Approximate values from a learned model for real and hypothetical materials (not calculations)

With ML-r²SCAN, we obtain for a ZrOs<sub>2</sub>/Ge (110) Schottky contact an interface energy E<sub>int</sub> of 0.53 J/m^2.

With ML-HSE, we obtain for a Zn vacancy in ZnScNb<sub>2</sub>N<sub>5</sub> in Cm (remark: further charges may be stable) a (0/−1) acceptor level above the valence band of 0.59 eV.

Calculations on Hg<sub>4</sub>Bi<sub>3</sub>Pd<sub>2</sub>Pt<sub>6</sub>Au in Cmmm with ML-OFR2 yield an E<sub>form</sub> of -0.11 eV/atom.

With ML-r2SCAN with HSE06's shift, we obtain for amorphous Si66B27Ta7 oxynitride with 28% N (remark: a learned potential made the glass; this method failed a lab check) an estimated Tauc optical gap of 4.48 eV.

Calculations on Ga<sub>9</sub>Ge<sub>41</sub>Se<sub>50</sub> glass with an ML model of a learned potential yield a density ρ of 4.71 g/cm³.

Calculations on MnPt2S3 in P-3m1 with ML-r²SCAN yield a compression modulus of 94 GPa.

With ML-r2SCAN+rVV10 with HSE06 band edges, we obtain for R-3m BaTiF<sub>6</sub> (11-20) on a P4/nmm PrOCl (001) substrate (remark: 4f levels left out) a ΔE<sub>v</sub> (film relative to the substrate) of -3.21 eV.

With ML-r²SCAN, we obtain for the (100) surface of SrSeO3 in P21/c an ionization potential (IP) of 6.03 eV.

Calculations on Fm-3m TaN(100) on P4bm Ba2TiSi2O8(110) with ML-r2SCAN+rVV10 with HSE06 band edges (remark: this method failed a lab check) yield an n-type barrier height of 1.10 eV.

Calculations on amorphous Sb26Ge11Si44Te19 with ML-r2SCAN+D3 (remark: a learned potential made the glass) yield an estimated band gap E<sub>g</sub> excluding band-tail states of 1.18 eV.

With ML-r2SCAN with HSE06 band edges, we obtain for Sn at the As position in CaGa<sub>2</sub>As<sub>2</sub> in R-3m (Δμ at the growth limit of lowest defect ΔH<sub>f</sub>) (remark: further charges may be stable) a formation energy with the Fermi level at midgap of 0.18 eV.

With ML-r2SCAN+rVV10, we obtain for Sc<sub>4</sub>TiN<sub>5</sub> in I4/mmm a G of 185 GPa.

With ML-r²SCAN, we obtain for Rb8Li8Zn7TiO16 in P1 an E<sub>form</sub> of -1.76 eV/atom.

Calculations on Imma Zn<sub>2</sub>SnO<sub>4</sub> (001) [spinel (100)] with a Pm-3m LaPd<sub>3</sub> (110) overlayer with ML-r2SCAN+rVV10 with HSE06 band edges (remark: this method failed a lab check) yield an n-type barrier height of 0.00 eV.

With ML-r2SCAN with HSE06 band edges, we obtain for Ti at the Hf position in HfSnO<sub>4</sub> in Cmmm (Δμ at the growth limit of lowest defect ΔH<sub>f</sub>) (remark: further charges may be stable) a formation energy with the Fermi level at midgap of 0.61 eV.

Calculations on LaSc<sub>2</sub>SbO<sub>8</sub> in Cmmm with ML-r²SCAN (remark: without LO-TO splitting) yield a highest optical phonon frequency at Γ of 772 cm^-1.

With ML-r2SCAN+rVV10, we obtain for Bi<sub>2</sub>CdO<sub>2</sub>F<sub>4</sub> in I4mm a conduction-band effective mass of 0.46 mₑ.

Calculations on PdSn3 on Ge(111) with ML-r2SCAN with HSE06 band edges (remark: this method failed a lab check) yield an n-type barrier height of 0.68 eV.

With ML-r²SCAN, we obtain for an isolated Sb solute atom in titanium (Ti) in P6<sub>3</sub>/mmc a ΔH<sub>sol</sub> (elemental solute reference) of -1.33 eV.

With ML-HSE06 + spin-orbit coupling, we obtain for the In<sub>0.1875</sub>Al<sub>0.125</sub>Ga<sub>0.6875</sub>As/In<sub>0.625</sub>Al<sub>0.1875</sub>Ga<sub>0.1875</sub>P interface, coherently strained to (001)-oriented GaAs (remark: this method failed a lab check) a ΔE<sub>c</sub> (second layer relative to the first layer) of 0.26 eV.

With ML-r2SCAN+rVV10 with HSE06 band edges, we obtain for the Rh (111)/MoSi<sub>2</sub>N<sub>4</sub> monolayer junction (remark: this method failed a lab check) an n-type barrier height of 0.72 eV.

Calculations on PtRhTe<sub>2</sub> in Amm2 with ML-r²SCAN yield a compression modulus of 107 GPa.

Calculations on the (110) surface of La4Zr15Sn2Bi13 in I-42d with ML-r²SCAN yield a surface energy of 0.99 J/m^2.

With ML-r2SCAN+U, we obtain for AcCrO3 in R-3c a compression modulus of 183 GPa.